Values estimated by a neural network for real and hypothetical materials (not first-principles results)

Q: What does ML-r2SCAN on a learned potential's paths give for Ca vacancy (V(Ca)) diffusion in Ca3AsO4 (space group P-3m1) (ion charge: 1, path: the easiest)?
A: The migration energy barrier is 1.10 eV.

Task: estimate the ML-r2SCAN on a learned potential's paths result for Tb vacancy (V(Tb)) diffusion in TbInO3 (terbium indate) (space group Pnma) (ion charge: 3, path: the easiest).
Answer: migration energy barrier 2.96 eV

Task: estimate the ML-HSE06 on a learned potential's paths result for Sc vacancy (V(Sc)) diffusion in ScPO4 (scandium phosphate) (space group I4_1/amd) (ion charge: 3, path: the easiest).
Answer: migration energy barrier 2.58 eV

Task: estimate the ML-r2SCAN on a learned potential's paths result for C vacancy (V(C)) diffusion in Al16Si3SnC8 (space group P31m) (path: the easiest).
Answer: migration energy barrier 2.81 eV

Q: What does ML-r2SCAN+U+rVV10 on a learned potential's paths give for Cl migration by the vacancy mechanism in FrFe2Cu2Cl11 (space group C2/c) (charge: -1, path: the easiest)?
A: The migration energy barrier is 0.66 eV.

Task: estimate the ML-HSE06 on a learned potential's paths result for O(i) migration in Zn3CdO4 (space group P-43m) (path: the easiest).
Answer: migration energy barrier 1.11 eV

Q: What does ML-r2SCAN on a learned potential's paths give for Ca(i) migration in Zr4Ca4Ge7SiO28 (space group P1) (ion charge: 1, path: the easiest)?
A: The migration energy barrier is 0.99 eV.

Q: What does ML-HSE06 on a learned potential's paths give for Ca vacancy (V(Ca)) diffusion in Ti2MgCa3Ge2O12 (space group P1) (ion charge: 2, path: the easiest)?
A: The migration energy barrier is 2.53 eV.

Task: estimate the ML-HSE06 on a learned potential's paths result for Li vacancy (V(Li)) diffusion in Ta3Li4SbO12 (space group R3) (ion charge: 1, path: the easiest).
Answer: migration energy barrier 1.34 eV

Q: What does ML-r2SCAN on a learned potential's paths give for Ba vacancy (V(Ba)) diffusion in Ba2TiO4 (barium orthotitanate) (space group P6_222) (ion charge: 3, path: the easiest)?
A: The migration energy barrier is 1.32 eV.

Q: What does ML-HSE06 on a learned potential's paths give for Cd vacancy (V(Cd)) diffusion in BeCdTe2 (space group I-42d) (ion charge: 2, path: the easiest)?
A: The migration energy barrier is 0.81 eV.

Q: What does ML-r2SCAN+rVV10 on a learned potential's paths give for Sn vacancy (V(Sn)) diffusion in Sn7HgS8 (space group F-43m) (ion charge: 2, path: the easiest)?
A: The migration energy barrier is 0.79 eV.

Task: estimate the ML-r2SCAN on a learned potential's paths result for Ga(i) migration in Ga3InN4 (space group Cm) (ion charge: 3, path: the easiest).
Answer: migration energy barrier 0.83 eV

Q: What does ML-r2SCAN on a learned potential's paths give for N vacancy (V(N)) diffusion in Ti7LiN8 (space group Pmmm) (path: the easiest)?
A: The migration energy barrier is 3.24 eV.

Task: estimate the ML-r2SCAN on a learned potential's paths result for Rb(i) migration in TlAc6RbGe3At10 (space group P2_1) (path: the easiest).
Answer: migration energy barrier 0.51 eV

Q: What does ML-r2SCAN on a learned potential's paths give for Cu vacancy (V(Cu)) diffusion in Ta8Cu2O21 (space group C2/m) (ion charge: 1, path: the easiest)?
A: The migration energy barrier is 1.08 eV.

Task: estimate the ML-HSE06 on a learned potential's paths result for O(i) migration in PaPb2K3O6 (space group P-3m1) (ion charge: -2, path: the easiest).
Answer: migration energy barrier 1.04 eV

Task: estimate the ML-HSE06 on a learned potential's paths result for Ba vacancy (V(Ba)) diffusion in TiPbBa2S6 (space group Fm-3m) (ion charge: 2, path: the easiest).
Answer: migration energy barrier 1.92 eV

Task: estimate the ML-r2SCAN on a learned potential's paths result for N vacancy (V(N)) diffusion in Sc7ZrN8 (space group Fm-3m) (path: the easiest).
Answer: migration energy barrier 4.05 eV

Task: estimate the ML-HSE06 on a learned potential's paths result for Al(i) migration in GaInAl2O4 (space group P-1) (ion charge: 1, path: the easiest).
Answer: migration energy barrier 1.40 eV

Q: What does ML-HSE06 on a learned potential's paths give for S vacancy (V(S)) diffusion in In5CsS8 (space group C2/m) (ion charge: -2, path: the easiest)?
A: The migration energy barrier is 0.99 eV.

Q: What does ML-r2SCAN on a learned potential's paths give for Fe(i) migration in Fe2CoZrB (space group P4/mmm) (path: the easiest)?
A: The migration energy barrier is 0.82 eV.

Q: What does ML-r2SCAN+rVV10 on a learned potential's paths give for Ti vacancy (V(Ti)) diffusion in TiFrSe2 (space group C2/c) (ion charge: 2, path: the easiest)?
A: The migration energy barrier is 1.13 eV.

Q: What does ML-r2SCAN on a learned potential's paths give for Mg vacancy (V(Mg)) diffusion in FeMgC2 (space group P6_3/mmc) (path: the easiest)?
A: The migration energy barrier is 0.86 eV.

Q: What does ML-r2SCAN on a learned potential's paths give for O vacancy (V(O)) diffusion in SrTiO3 (strontium titanate) (space group P4mm) (ion charge: -2, path: the easiest)?
A: The migration energy barrier is 0.49 eV.

Q: What does ML-r2SCAN on a learned potential's paths give for Sr migration by the vacancy mechanism in SrSn5Se6 (space group Pm) (charge: 1, path: the easiest)?
A: The migration energy barrier is 1.30 eV.

Task: estimate the ML-HSE06 on a learned potential's paths result for Cs vacancy (V(Cs)) diffusion in NbCs3TeSe3 (space group R3m) (ion charge: 1, path: the easiest).
Answer: migration energy barrier 0.35 eV

Q: What does ML-HSE06 on a learned potential's paths give for Ag vacancy (V(Ag)) diffusion in AgInSe2 (silver indium selenide) (space group I-42d) (ion charge: 1, path: the easiest)?
A: The migration energy barrier is 0.58 eV.

Q: What does ML-r2SCAN+rVV10 on a learned potential's paths give for Ca migration by the vacancy mechanism in BeCa3Te4 (space group P-43m) (charge: 2, path: the easiest)?
A: The migration energy barrier is 0.52 eV.

Q: What does ML-r2SCAN on a learned potential's paths give for Sc migration by the vacancy mechanism in ScMnO2 (space group R-3m) (charge: 1, path: the easiest)?
A: The migration energy barrier is 1.70 eV.

Q: What does ML-HSE06 on a learned potential's paths give for F vacancy (V(F)) diffusion in Cu2TaO4F (space group C2/c) (ion charge: -1, path: the easiest)?
A: The migration energy barrier is 0.50 eV.

Q: What does ML-r2SCAN+rVV10 on a learned potential's paths give for Ag(i) migration in IrAgS2 (space group R-3m) (ion charge: 2, path: the easiest)?
A: The migration energy barrier is 0.27 eV.